Estimated by a model fitted to DFT

At the ML-r2SCAN+rVV10 level, YbIn(110) deposited on YZn(110) shows a work of separation W_sep of 1.91 J m⁻².
At the ML-r2SCAN+rVV10 level, Ti3O(10-10) deposited on TaB2(0001) shows a work of separation W_sep of 4.59 J m⁻².
At the ML-r2SCAN+rVV10 level, CrSb(0001) deposited on Ti5Si3(0001) shows a work of separation W_sep of 3.11 J m⁻².
According to ML-r2SCAN+rVV10, CuAl(11-2) deposited on LiZn(100) has a work of separation W_sep of 2.03 J m⁻².
According to ML-r2SCAN+rVV10, Pt(100) deposited on Cu2WS4(001) (remark: this method failed a lab check: work of separation) has a work of separation W_sep of 1.64 J m⁻².
At the ML-r2SCAN+rVV10 level, Bi4Se3(0001) deposited on Ag3PS4(010) (remark: this method failed a lab check: work of separation) shows a work of separation W_sep of 0.36 J m⁻².
According to ML-r2SCAN+rVV10, Ba2NF(10-14) deposited on LiBr(100) has a work of separation W_sep of 0.44 J m⁻².
According to ML-r2SCAN+rVV10, SrO2(001) deposited on CaGeN2(001) has a work of separation W_sep of 0.74 J m⁻².